ML estimates for possibly hypothetical materials (not first-principles results)

When Ni₃Sb (space group P4, #75) is calculated with ML-r2SCAN meta-GGA, the electrical resistivity times electron MFP is 13.9 ×10⁻¹⁶ Ω m².
We ran ML-r2SCAN meta-GGA on YVPd₂ (space group P4/mmm, #123) and found that its electrical resistivity times electron MFP is 17.9 ×10⁻¹⁶ Ω m².
When Sc₃Ni₂Ir (space group P-3m1, #164) is calculated with ML-r2SCAN meta-GGA, the electrical resistivity times electron MFP is 11.5 ×10⁻¹⁶ Ω m².
When LiInAlSn (space group F-43m) is calculated with ML-r2SCAN meta-GGA, the electrical resistivity times electron MFP is 9.1 ×10⁻¹⁶ Ω m².
We ran ML-r2SCAN meta-GGA on La₂NiAg₂ (space group C2/m, #12) and found that its electrical resistivity times electron MFP is 22.3 ×10⁻¹⁶ Ω m².
We ran ML-r2SCAN meta-GGA on W2P (space group P-62m) and found that its electrical resistivity times electron MFP is 13.4 ×10⁻¹⁶ Ω m².
When La3YSc8Cu3Au9 (space group Cmmm) is calculated with ML-r2SCAN meta-GGA, the electrical resistivity times electron MFP is 18.1 ×10⁻¹⁶ Ω m².
When MgNPtIn (space group P-3m1) is calculated with ML-r2SCAN meta-GGA, the electrical resistivity times electron MFP is 17.8 ×10⁻¹⁶ Ω m².
We ran ML-r2SCAN meta-GGA on Sc₃RuIn₃Ge₂ (space group P-62m, #189) and found that its electrical resistivity times electron MFP is 38.5 ×10⁻¹⁶ Ω m².
When Y6AsP2Se3 (space group C2/m) is calculated with ML-r²SCAN+rVV10, the electrical resistivity times electron MFP is 22.0 ×10⁻¹⁶ Ω m².
When YbCuGaPt (space group P-6m2) is calculated with ML-r2SCAN meta-GGA, the electrical resistivity times electron MFP is 12.3 ×10⁻¹⁶ Ω m².
We ran ML-r2SCAN meta-GGA on ScZrTe3 (space group P-6c2) and found that its electrical resistivity times electron MFP is 42.1 ×10⁻¹⁶ Ω m².
We ran ML-r2SCAN meta-GGA on NiPd2Cu2 (space group C2/m) and found that its electrical resistivity times electron MFP is 11.0 ×10⁻¹⁶ Ω m².
We ran ML-r2SCAN meta-GGA on Y5Sc4GaCuIr2Pd (space group R3) and found that its electrical resistivity times electron MFP is 26.1 ×10⁻¹⁶ Ω m².
We ran ML-r2SCAN meta-GGA on Rh₂MgZr (space group Imm2, #44) and found that its electrical resistivity times electron MFP is 23.2 ×10⁻¹⁶ Ω m².
When Mg2Co2CP2 (space group C2/m) is calculated with ML-r2SCAN meta-GGA, the electrical resistivity times electron MFP is 19.3 ×10⁻¹⁶ Ω m².
We ran ML-r2SCAN meta-GGA on Ca₃Pt₂Zn₄ (space group C2/m, #12) and found that its electrical resistivity times electron MFP is 16.0 ×10⁻¹⁶ Ω m².
When Lu4SnAs2Se (space group P2/m) is calculated with ML-r²SCAN+rVV10, the electrical resistivity times electron MFP is 51.0 ×10⁻¹⁶ Ω m².
We ran ML-r2SCAN meta-GGA on La4FeAl (space group I4122) and found that its electrical resistivity times electron MFP is 33.9 ×10⁻¹⁶ Ω m².
We ran ML-r2SCAN meta-GGA on In₄Bi₄Sn (space group I4/mmm, #139) and found that its electrical resistivity times electron MFP is 11.4 ×10⁻¹⁶ Ω m².
We ran ML-r2SCAN meta-GGA on SrPt₂ (space group P6₃/mmc, #194) and found that its electrical resistivity times electron MFP is 23.2 ×10⁻¹⁶ Ω m².
We ran ML-r2SCAN meta-GGA on LaRh₄In₆ (space group I-42m, #121) and found that its electrical resistivity times electron MFP is 25.7 ×10⁻¹⁶ Ω m².
When Mg₆Ir₇Ga₁₆ (space group Fm-3m, #225) is calculated with ML-r2SCAN meta-GGA, the electrical resistivity times electron MFP is 24.0 ×10⁻¹⁶ Ω m².
We ran ML-r2SCAN meta-GGA on SiFe₂Ir₅ (space group Pbam, #55) and found that its electrical resistivity times electron MFP is 21.9 ×10⁻¹⁶ Ω m².